Rough figures, taken from calculations and perturbed at random

Formula & Space group & Case & Method & Remark & Result \\
\hline
zinc-blende InP & - & complex of sulfur at a phosphorus site and a missing indium atom & approximate HSE06 & S_P–v_In can rearrange into a lower defect & depth of the 0/-1 level below the CBM 0.93 eV \\
cubic Sc2O3 & - & Al on Sc's site next to N on O's site & approximate HSE06 & Al_Sc–N_O(+5) can rearrange into a lower defect; the host may rearrange around Al_Sc–N_O(+5) & +5/+4 thermodynamic level below the CBM 5.14 eV \\
2H-MoS2 & - & carbon at a sulfur site & approximate HSE06 & - & ε(-1/-2) measured down from the conduction band edge -0.25 eV \\
monoclinic HfO2 & P21/c & 1NN complex of the Sc_Hf substitutional defect with the Lu-on-Hf substitution & approximate HSE06 & - & E_C − ε(0/-2) 4.89 eV \\
3C-SiC & F-43m & empty Si lattice site as a nearest neighbour of interstitial H & approximate HSE06 & v_Si–H_i(+1) can rearrange into a lower defect; v_Si–H_i can rearrange into a lower defect & distance of the +1/0 level below the conduction band 2.63 eV \\
zinc-blende GaAs & - & Mg on Ga's site next to a vacancy of As & approximate HSE06 & - & 0/-1 transition level relative to the CBM (downward) 0.72 eV \\
wurtzite AlN & P63mc & C_N-H_i complex & approximate HSE06 & - & 0/-2 thermodynamic level below the CBM 0.71 eV \\
monoclinic ZrO2 & - & La_Zr-Y_Zr pair & approximate HSE06 & the host may rearrange around La_Zr–Y_Zr(+2); the host may rearrange around La_Zr–Y_Zr(+1) & E_C − ε(+2/+1) 5.11 eV \\
corundum (Al2O3) & - & carbon on the aluminum site & approximate HSE06 & - & +1/0 thermodynamic level below the CBM 2.85 eV \\
β-Si3N4 & - & complex of a H_i interstitial and an extra, interstitial O atom & approximate HSE06 & the host may rearrange around H_i–O_i(-1) & ε(-1/-3) measured down from the conduction band edge 0.4 eV \\
α-quartz SiO2 & P3221 & empty O lattice site and one P atom in place of a host Si atom on neighbouring sites & approximate HSE06 & - & depth of the 0/-1 level below the CBM 1.72 eV \\
cubic CdTe & - & Ag_Cd-As_Te pair & approximate HSE06 & - & transition level below conduction band (-1/-2) 0.89 eV \\